Calculated results with some random noise added

crystal, system, theory, remark, +3/+2 transition level relative to the CBM (downward) [eV]
α-Al2O3, nearest-neighbour configuration of the Y_Al substitutional defect and C substituting for Al, approximate HSE06, the host may rearrange around C_Al–Y_Al(+3), 7.83